Compound; Space group; System; Method; Remark; Result
Sm2O2Te (102) (I4/mmm) on a CaSnO3 (010) (Pnma) substrate; -; -; ML-r2SCAN+rVV10; this method failed a lab check; separation work 1.9 J m-2
As3O10PrSr; No. 190; -; ML-r²SCAN; 4f levels left out; predicted E_gap 3.9 eV
As4Ga2Sr3; No. 15; Rh_Ga, growth conditions giving the lowest defect formation energy; ML-r2SCAN+rVV10 with HSE06 band edges; further charges may be stable; defect formation energy at mid-gap 1.4 eV
Al4Fe5(11-22) surface; No. 193; -; ML-r²SCAN; -; work function φ 4.3 eV
Ga3In17S25Sc2; No. 160; -; ML-r²SCAN; without LO-TO splitting; highest-frequency Γ mode without LO–TO splitting 357 cm-1
interface of GaAs0.1875Sb0.8125 with In0.3125Al0.6875As0.6875P0.3125 on InP(001); -; -; ML-HSE06 + spin-orbit coupling; this method failed a lab check; CBO (In0.3125Al0.6875As0.6875P0.3125 relative to GaAs0.1875Sb0.8125) 0.0 eV
interface of BiGaO3 with K0.5Ag0.5Ta0.75Sb0.25O3 on PbSnO3(001); -; -; an ML model of a dielectric-dependent hybrid + spin-orbit coupling; this method failed a lab check; VBO (BiGaO3 relative to K0.5Ag0.5Ta0.75Sb0.25O3) 0.8 eV
LiBeCoS3; Cm; Co on Li's site, in the growth that favours it most; ML-r2SCAN with HSE06 band edges; further charges may be stable; defect formation energy at mid-gap 0.3 eV